Hf2TiInB [#71] by ML-DFT-r2SCAN -> estimated bandgap energy 0.0 eV
ZnGa2GeAs4 [#121], vacancy on the As sublattice (V_As) by ML-r²SCAN with HSE06 band edges (remark: further charges may be stable) -> charge-state transition level (+/0) referenced to the VBM 0.4 eV
Ge31MoAsTe7S24 [#8] by ML-r²SCAN+rVV10 -> K0 34 GPa
TbSb [Fm-3m] by ML-HSE06 with spin-orbit coupling (remark: 4f levels left out) -> estimated bandgap energy 0.0 eV
bromine in copper at 450 K by ML-DFT-r2SCAN -> ΔG_seg at grain boundaries -1.2 eV
Y5GeTe5(001) [#12] by ML-DFT-r2SCAN -> energy of oxygen adsorption with the regularized-restored SCAN (r²SCAN) functional -1.3 eV
NaTa0.25Sb0.75O3–calcium stannate heterointerface (substrate: Ca0.5Pb0.5HfO3(001)) by an ML model of a dielectric-dependent hybrid with spin–orbit coupling (remark: this method failed a lab check) -> Ec(CaSnO3) - Ec(NaTa0.25Sb0.75O3) 0.8 eV
LaY2AlO [P4/mmm] by ML-DFT-r2SCAN -> unscreened plasma frequency 3.9 eV
Sc9Bi5O5 [#2] by ML-r²SCAN+rVV10 -> estimated bandgap energy 0.0 eV
PdTiTe2(010) [#14] by ML-RPBE -> workfunction 4.7 eV
Ba2Zn3Cu2Ge [Pm-3m] by ML-r²SCAN, quasi-harmonic to first order -> average linear CTE at 300 K (r2SCAN) 18 ppm/K
C9H13NO2S [#4] by an ML model of an optimally tuned hybrid -> estimated bandgap energy 7.1 eV
technetium (10-10) deposited on indium vanadate (010) by ML-r²SCAN+rVV10 with HSE06 band edges (remark: this method failed a lab check) -> ΦBn 1.1 eV
crystalline Ir3Hf/amorphous hafnium oxide gate stack by ML-DFT-r2SCAN (remark: a learned potential made the glass) -> rigid work of separation 3.3 J m⁻²
Y2TiO5(210) [#62] by ML-RPBE -> RPBE ΔE_ads(*Cl) 0.5 eV
Na7Cd14SF41 [#2], calculated at 300 K by ML-DFT-r2SCAN -> lattice thermal conductivity κ_pure of isotopically pure material 1.1 W/(m·K)
WMo2N6 [#63] by ML-DFT-PBEsol -> enthalpy of formation -0.3 eV atom⁻¹
BaHF (barium hydride fluoride) [#129] by ML-DFT-r2SCAN -> effective mass of a hole (m*h) 1.4 mₑ
GaAs0.9375P0.0625–Si0.1875Ge0.8125 heterointerface (substrate: GaAs(110)) by ML-HSE06 with spin–orbit coupling (remark: this method failed a lab check) -> Ev(GaAs0.9375P0.0625) - Ev(Si0.1875Ge0.8125) -0.5 eV
LaO(NO3) (lanthanum oxynitrate) [#59] by ML-DFT-r2SCAN -> effective mass of a hole (m*h) 2.5 mₑ
AgCa(001) [#62] by ML-RPBE -> surface energy σ 0.5 J m⁻²
GaAs0.375P0.625–gallium arsenide heterointerface (substrate: Al0.375Ga0.625P(001)) by ML-HSE06 with spin–orbit coupling (remark: this method failed a lab check) -> Ev(GaAs0.375P0.625) - Ev(GaAs) -0.4 eV
MnPd3Pt [#63] by ML-DFT-r2SCAN -> estimated bandgap energy 0.0 eV
TiSi [Cmcm] by ML-r²SCAN, quasi-harmonic to first order -> average linear CTE at 300 K (r2SCAN) 8 ppm/K
HfHg7 [#225] by ML-DFT-r2SCAN -> G 9 GPa
Sn2HgSiSe2S2 [#42], substitutional F on the S site (F_S), growth conditions giving the lowest defect formation energy by ML-r²SCAN with HSE06 band edges (remark: further charges may be stable) -> defect formation energy at mid-gap 0.7 eV
Ba4Ta6O19 [#197] by ML-DFT-r2SCAN -> average electron effective mass 0.6 mₑ
Zn0.625Cd0.375Se/GaAs0.0625Sb0.9375 on GaSb(001) by ML-HSE06 with spin–orbit coupling (remark: this method failed a lab check) -> Ev(Zn0.625Cd0.375Se) - Ev(GaAs0.0625Sb0.9375) -1.3 eV
C2H9N5O7 [#81] by ML-DFT-HSE06 -> estimated bandgap energy 4.9 eV
RhMoB2 [#11] by ML-DFT-r2SCAN -> enthalpy of formation -0.4 eV atom⁻¹
Sn90As10 metallic glass by ML-r²SCAN+rVV10 (remark: a learned potential made the glass) -> energy of formation 0.1 eV atom⁻¹
Pb3RuO6 [#1] by ML-DFT-r2SCAN -> K0 64 GPa